Tl2Zn7Te10 (100) surface [C2] | ML-r2SCAN+rVV10 | surface energy 0.4 J m-2